{"formula": "Sc₄C₂SbH₂", "sg": "No. 194", "xc": "ML-r2SCAN meta-GGA", "bulk modulus K [GPa]": 108}